{"formula": "Mg2SnSe", "sg": "R-3m", "xc": "ML-r²SCAN", "total density of states (TDOS) at EF [per eV per atom]": 0.158}
{"formula": "Ir2Ta9Te6", "sg": "P-62m", "xc": "ML-r²SCAN", "cohesive energy per atom with spin-orbit coupling (SOC) [eV/atom]": 5.85}